* Ra4OS3 in Pmm2, no. 25: ML-r²SCAN+rVV10 shifted to the HSE06 gap refractive index extrapolated to infinite wavelength 2.07
* GdY7O12 in I212121: ML-r²SCAN shifted to the HSE06 gap direct contribution to the absorption coefficient at 589 nm 0.0 per μm
* AlPt5Te in P4/mmm, no. 123: ML-r2SCAN average acoustic velocity 1.94 km s⁻¹
* ZnP6ON10 in C2/m, no. 12: ML-r²SCAN shifted to the HSE06 gap + spin-orbit coupling birefringence Δn at 589 nm 0.087
* Al2In2Se4SO in I41md, no. 109: ML-r²SCAN+rVV10 estimated derivative of the smallest direct gap with respect to ln V -0.45 eV
* ZnAl3 in Pm-3m: ML-r2SCAN (remark: probably metallic, and in good metals electrons carry most of the heat) minimum phonon thermal conductivity 1.10 W/(m K)
* Ba4Sc4Se3S3O4 in Pm, no. 6: ML-r²SCAN+rVV10 and r²SCAN Fröhlich coupling constant α for electrons 2.58
* ZnBeS2 in P-4m2, no. 115: ML-r²SCAN+rVV10 shifted to the HSE06 gap ideal solar conversion efficiency of a 0.5 micron thick PV cell without phonon-assisted absorption 0.0 %